Machine-learning estimates, not calculations

estimated r²SCAN+rVV10 run on orthorhombic chromium monoboride (021)/fluorite-type praseodymium dihydride (110) finished: ideal work of separation (W_sep) = 3 J m-2